{"formula": "Al2Au17", "sg": "R-3m", "xc": "ML-DFT (r2SCAN)", "formation enthalpy [eV/atom]": -0.07}
{"formula": "Cu(111) on Si-ended La2SiO5(010) (X1 oxyorthosilicate structure)", "xc": "ML-r2SCAN+rVV10 with HSE06 band edges", "electron barrier height [eV]": 2.31}
{"formula": "Hf14Th5Sb7As4", "sg": "R-3m", "xc": "ML-r2SCAN+rVV10", "remark": "without LO-TO splitting", "maximum zone-center phonon frequency (no LO-TO splitting) [1/cm]": 225}
{"formula": "Cs3InAs2", "sg": "I213", "xc": "ML-r2SCAN, quasi-harmonic to first order", "direction-averaged linear expansion coefficient α_L(300 K) computed with the r2SCAN functional [10⁻⁶/K]": 28.4}
{"formula": "Li2GaAlSi4As8", "sg": "P-4", "xc": "ML-DFT (r2SCAN)", "remark": "without LO-TO splitting", "maximum zone-center phonon frequency (no LO-TO splitting) [1/cm]": 438}
{"formula": "non-crystalline GeTeS (atomic ratio Ge:Te:S = 39:42:19)", "xc": "ML-hybrid DFT (HSE06)", "remark": "a learned potential made the glass", "estimated band gap excluding tail states [eV]": 1.46}
{"formula": "In2RuO6", "sg": "P42/mnm", "xc": "ML-DFT (r2SCAN)", "estimated bandgap [eV]": 0.00}
{"formula": "CaFe2O(BO3)2", "sg": "P-6", "xc": "ML-DFT (r2SCAN)", "total (electronic + ionic) dielectric constant": 11.2}
{"formula": "NbCr2 on Si(111), with segregated Sb", "xc": "ML-DFT (r2SCAN)", "specific interfacial energy [J m⁻²]": 0.51}
{"formula": "AgGaS2", "sg": "I-42d", "case": "S on Ga's site", "xc": "ML-hybrid DFT (HSE06)", "remark": "further charges may be stable", "(0/-1) CTL above the VBM [eV]": 1.05}
{"formula": "Zn0.625Mg0.375S0.9375Te0.0625/GaAs on InP(001)", "xc": "ML-HSE06 + SOC", "remark": "this method failed a lab check", "conduction band offset of GaAs with respect to Zn0.625Mg0.375S0.9375Te0.0625 [eV]": -0.52}
{"formula": "aluminum", "sg": "P63/mmc", "case": "Ge at infinite dilution", "xc": "ML-DFT (r2SCAN)", "dissolution energy from the elemental solute [eV]": 0.69}
{"formula": "Np2Pd3", "sg": "Ia-3", "xc": "ML-hybrid DFT (HSE06)", "estimated bandgap [eV]": 0.00}
{"formula": "La3Cu2Sn2", "sg": "Immm", "xc": "ML-DFT (r2SCAN)", "bulk modulus B_0 [GPa]": 60}
{"formula": "RaFe6Al4", "sg": "P-6m2", "xc": "ML-DFT (r2SCAN)", "bulk modulus B_0 [GPa]": 86}
{"formula": "Ti3Cu4 on InAlP2(001)", "xc": "ML-DFT (r2SCAN)", "specific interfacial energy [J m⁻²]": -0.66}
{"formula": "Cs2Nb3ReO12", "sg": "P4332", "xc": "ML-DFT (r2SCAN)", "formation enthalpy [eV/atom]": -2.61}
{"formula": "AuRhS2", "sg": "P63/mmc", "xc": "ML-r2SCAN+rVV10", "shear elastic modulus [GPa]": 33.7}
{"formula": "amorphous Al2O3/HfN interface", "xc": "ML-DFT (r2SCAN)", "remark": "a learned potential made the glass", "work per unit area to separate the interface without relaxation [J m⁻²]": 1.50}
{"formula": "CaTiO3(010) covered by BeS(110), fit 2", "xc": "ML-r2SCAN+rVV10 with HSE06 band edges", "valence band offset of BeS with respect to CaTiO3 [eV]": 1.64}
{"formula": "Zr2Ru3In2", "sg": "I4/mmm", "xc": "ML-DFT (PBEsol)", "shear elastic modulus [GPa]": 73}
{"formula": "amorphous SiO2/MoIr interface", "xc": "ML-DFT (r2SCAN)", "remark": "a learned potential made the glass", "work per unit area to separate the interface without relaxation [J m⁻²]": 1.36}
{"formula": "CuHg2GaS4", "sg": "I-42m", "case": "Cu vacancy (V_Cu)", "xc": "ML-hybrid DFT (HSE06)", "remark": "further charges may be stable", "(0/-1) CTL above the VBM [eV]": 0.03}
{"formula": "1L-GeSe supported on ZrSiS", "xc": "ML-r2SCAN+rVV10", "energy per unit area to separate the interface into unrelaxed slabs [J m⁻²]": 0.36}
{"formula": "ScRhZn(130) surface", "sg": "Cmcm", "xc": "ML-DFT (r2SCAN)", "work function Φ [eV]": 3.81}
{"formula": "amorphous As44Ta42La14 oxide", "xc": "an ML model of a learned potential", "ρ_mass [g/cm³]": 5.50}
{"formula": "Rh6ZnSb", "sg": "P4/mmm", "xc": "ML-DFT (r2SCAN)", "plasma frequency ω_p [eV]": 4.55}
{"formula": "Mg0.75Hg0.25S/AlP0.0625As0.9375 heterojunction, strained to GaAs (110)", "xc": "ML-HSE06 + SOC", "remark": "this method failed a lab check", "valence band offset of Hg0.25Mg0.75S with respect to AlAs0.9375P0.0625 [eV]": -1.39}
{"formula": "EuSnSbO6", "sg": "P312", "xc": "ML-DFT (r2SCAN)", "formation enthalpy [eV/atom]": -2.14}
{"formula": "Ga0.5625Al0.4375Sb/AlP0.5625As0.4375 heterojunction, strained to GaP (001)", "xc": "ML-HSE06 + SOC", "remark": "this method failed a lab check", "conduction band offset of AlAs0.4375P0.5625 with respect to Al0.4375Ga0.5625Sb [eV]": 0.10}
{"formula": "V7In7Ge4Pt8Rh10", "sg": "Pmmm", "xc": "ML-DFT (r2SCAN)", "plasma frequency ω_p [eV]": 2.31}
{"formula": "NdPtSi(321) surface", "sg": "I41md", "xc": "ML-DFT (r2SCAN)", "work function Φ [eV]": 3.66}